Estimates, from a fitted model

Columns: ML-estimated thermal conductivity k [W/(m K)]; ML-estimated highest phonon frequency [THz]
Mn7GeSe5I 1.43, 8.28
KY(MoO4)2 3.06, 27.8
NaTl2I3 [R-3, rhombohedral] 0.295, 3.62
MgSnAs2 [I-42d, tetragonal] 5.5, 9.02
Cu0.8Hg0.2I 0.69, 4.97
CsTl2Br3 0.305, 2.84
CuMn0.2Fe0.8S2 6.5, 11.1
Rb0.8K0.2I 1.33, 2.82